compound; space group; method; formation enthalpy [eV atom⁻¹]
Sr2Hf4Al2Fe7O; Amm2, #38; ML-r²SCAN; -0.39